A fitted model's guesses for possibly hypothetical materials (not first-principles results):

compound	symmetry	method	remark	highest-frequency Γ mode without LO–TO splitting [cm^-1]
C14H12O8S	P-1, No. 2	ML-DFT-r2SCAN	without LO-TO splitting	3267